a-(SiO2)0.938(Al2O3)0.031(SrO)0.031 by ML-r²SCAN (remark: a learned potential made the glass) → estimated bandgap with tail states 4.89 eV
amorphous Si77Y23 oxynitride with 36% N by ML-r²SCAN (remark: a learned potential made the glass) → estimated bandgap with tail states 3.58 eV
a-(SiO2)0.691(Y2O3)0.212(TiO2)0.097 by ML-r²SCAN (remark: a learned potential made the glass) → estimated bandgap with tail states 3.50 eV
a-Ge25Si9S66 by ML-HSE06 (remark: a learned potential made the glass) → estimated E_gap (excl. tail states) 3.08 eV
amorphous Si64Sc20Y11Ta5 oxide by ML-HSE06 (remark: a learned potential made the glass) → estimated bandgap with tail states 5.62 eV
a-Si0.91Mg0.09O1.366N0.363 by ML-HSE06 (remark: a learned potential made the glass) → estimated bandgap with tail states 4.82 eV
amorphous Al40Sb34Sc21Y5 oxynitride with 26% N by ML-HSE06 (remark: a learned potential made the glass) → estimated bandgap with tail states 3.31 eV
amorphous Si70Al22Ti8 oxide by ML-HSE06 (remark: a learned potential made the glass) → estimated bandgap with tail states 4.70 eV
a-Ge36Sb9Se55 by ML-HSE06 (remark: a learned potential made the glass) → estimated E_gap (excl. tail states) 1.90 eV
a-(Al2O3)0.413(Y2O3)0.24(SiO2)0.347 by ML-HSE06 (remark: a learned potential made the glass) → estimated bandgap with tail states 5.48 eV
amorphous Si58Y26La16 oxynitride with 13% N by ML-r²SCAN (remark: a learned potential made the glass) → estimated bandgap with tail states 3.82 eV
a-Ge25Si21Te22Se32 by ML-HSE06 (remark: a learned potential made the glass) → estimated E_gap (excl. tail states) 1.82 eV
amorphous Sc58Si42 oxynitride with 36% N by ML-r²SCAN (remark: a learned potential made the glass) → estimated bandgap with tail states 3.07 eV
a-Ga32As23S45 by ML-HSE06 (remark: a learned potential made the glass) → estimated E_gap (excl. tail states) 2.49 eV
amorphous Ge50Te12As4S34 by ML-HSE06 (remark: a learned potential made the glass) → estimated E_gap (excl. tail states) 1.67 eV
a-Ge24As5Se71 by ML-r2SCAN+D3 (remark: a learned potential made the glass) → estimated E_gap (excl. tail states) 1.78 eV
amorphous Si82Al18 oxynitride with 21% N by ML-r²SCAN (remark: a learned potential made the glass) → estimated bandgap with tail states 4.05 eV
melt-quenched amorphous La$_2$O$_3$-Ta$_2$O$_5$-SiO$_2$ (molar ratio 47.9:17.4:34.7) by ML-HSE06 (remark: a learned potential made the glass) → estimated bandgap with tail states 5.27 eV
amorphous S87Y13 oxide by ML-r²SCAN (remark: a learned potential made the glass) → estimated bandgap with tail states 4.25 eV
amorphous Ga81Ge10Si9 alloy by ML-HSE06 (remark: a learned potential made the glass) → estimated E_gap (excl. tail states) 1.93 eV
a-Ga11As25Sb16Se48 by ML-HSE06 (remark: a learned potential made the glass) → estimated E_gap (excl. tail states) 1.92 eV
amorphous Sb80Sc20 oxide by ML-r²SCAN (remark: a learned potential made the glass) → estimated bandgap with tail states 2.63 eV
a-(SiO2)0.611(La2O3)0.299(Ta2O5)0.09 by ML-r²SCAN (remark: a learned potential made the glass) → estimated bandgap with tail states 4.34 eV
a-Si0.65Sr0.35O1.506N0.096 by ML-HSE06 (remark: a learned potential made the glass) → estimated bandgap with tail states 4.79 eV
a-Si0.51Al0.39Ta0.1O1.215N0.427 by ML-r²SCAN (remark: a learned potential made the glass) → estimated bandgap with tail states 3.04 eV
a-(GeO2)0.746(SrO)0.218(Y2O3)0.036 by ML-HSE06 (remark: a learned potential made the glass) → estimated bandgap with tail states 4.63 eV
amorphous As22Si21Ga8Te38Se11 by ML-r2SCAN+D3 (remark: a learned potential made the glass) → estimated E_gap (excl. tail states) 1.34 eV
a-(SiO2)0.62(La2O3)0.266(MgO)0.114 by ML-r²SCAN (remark: a learned potential made the glass) → estimated bandgap with tail states 4.52 eV
a-Ge27Si19Te16Se38 by ML-r2SCAN+D3 (remark: a learned potential made the glass) → estimated E_gap (excl. tail states) 1.49 eV
amorphous S64Cr36 oxynitride with 38% N by ML-r²SCAN (remark: a learned potential made the glass) → estimated bandgap with tail states 2.04 eV
a-Si10Sb19Te71 by ML-r2SCAN+D3 (remark: a learned potential made the glass) → estimated E_gap (excl. tail states) 1.01 eV
a-(Al2O3)0.439(MgO)0.561 by ML-HSE06 (remark: a learned potential made the glass) → estimated bandgap with tail states 4.82 eV